the Ni2SbTe2 bilayer was studied in ML-r²SCAN+rVV10 (remark: this method failed a lab check), where its interfacial work of separation equals 0.42 J/m2.
Within ML-r2SCAN meta-GGA, CaYTaAl8Au2 (Cmmm) is found to have a free-carrier plasma frequency of 3.6 eV.